{"compound": "tetragonal RbAg2VS4 (rubidium silver vanadium sulfide)", "space_group": "I-42m", "method": "ML-r2SCAN shifted to the HSE06 gap", "photon energy hν at the 1 per micron onset of direct absorption [eV]": 1.74}
{"compound": "Ba11H11N5O5", "space_group": "P-1", "method": "ML-r2SCAN+rVV10 shifted to the HSE06 gap", "photon energy hν at the 1 per micron onset of direct absorption [eV]": 3.19}
{"compound": "B15H14O5", "space_group": "Pn-3m", "method": "ML-r2SCAN+rVV10 shifted to the HSE06 gap", "photon energy hν at the 1 per micron onset of direct absorption [eV]": 5.77}
{"compound": "monoclinic AuLaSeS", "space_group": "P2_1/c", "method": "ML-r2SCAN shifted to the HSE06 gap", "photon energy hν at the 1 per micron onset of direct absorption [eV]": 1.79}
{"compound": "rhombohedral NaMnAlO3 (sodium manganese aluminum oxide)", "space_group": "R3m", "method": "ML-r2SCAN+U shifted to the HSE06 gap", "photon energy hν at the 1 per micron onset of direct absorption [eV]": 3.58}
{"compound": "cubic lead(IV) sulfide (PbS2)", "space_group": "Fd-3m", "method": "ML-r2SCAN shifted to the HSE06 gap", "photon energy hν at the 1 per micron onset of direct absorption [eV]": 1.56}
{"compound": "monoclinic C2H8Br3CdGa", "space_group": "P2_1/c", "method": "ML-r2SCAN+rVV10 shifted to the HSE06 gap", "photon energy hν at the 1 per micron onset of direct absorption [eV]": 5.05}
{"compound": "orthorhombic Cs10InHgSb5 (cesium indium mercury antimonide)", "space_group": "I2_12_12_1", "method": "ML-r2SCAN+rVV10 shifted to the HSE06 gap", "photon energy hν at the 1 per micron onset of direct absorption [eV]": 1.46}